Task: estimate the ML-r2SCAN with HSE06 band edges result for the Au5Sn/β-Ga2O3(-201) interface (remark: this method failed a lab check).
Answer: electron barrier 0.76 eV

Task: estimate the ML-r2SCAN+rVV10 with HSE06 band edges result for a Sb_Te center in YSb3Te6 (space group R-3m) (remark: further charges may be stable).
Answer: transition level above valence band (0/-1) 0.00 eV

Task: estimate the ML-r2SCAN meta-GGA result for the (102) surface of Ba2Pd (space group I41/amd).
Answer: work function 2.31 eV

Task: estimate the ML-r2SCAN meta-GGA result for BiRu deposited on amorphous zirconia (remark: a learned potential made the glass).
Answer: unrelaxed work of separation 0.09 J/m²

Task: estimate the ML-r2SCAN+rVV10 result for Si26B12.2Mg1.2O38.8N21.8 glass (remark: a learned potential made the glass).
Answer: formation energy -2.09 eV/atom

Q: What does ML-r2SCAN+rVV10 give for Ge6WSe8S5 (space group R3c) (remark: without LO-TO splitting)?
A: The top optical phonon is 390 cm-1.

Task: estimate the ML-r2SCAN meta-GGA result for CaCu2BaF8 (space group I422).
Answer: energy of formation -3.01 eV/atom

Q: What does ML-r2SCAN meta-GGA give for Au8Ag8AlMn2 (space group P-1)?
A: The energy of formation is -0.13 eV/atom.

Task: estimate the ML-r2SCAN on a learned potential's paths result for vacancy-mediated O self-diffusion in manganese dioxide (space group Cm) (ion charge: -2, path: the easiest).
Answer: migration barrier 1.39 eV

Task: estimate the ML-r2SCAN meta-GGA result for Ba7Ni5 (space group I4mm).
Answer: plasma frequency 1.79 eV

Task: estimate the ML-HSE06 hybrid DFT result for a H_i center in magnesium metavanadate (space group C2/c) (remark: further charges may be stable).
Answer: transition level above valence band (+1/0) 2.59 eV

Q: What does ML-HSE06 hybrid DFT give for In2Y3Pd5O10 (space group Pmn2_1)?
A: The predicted band gap is 0.00 eV.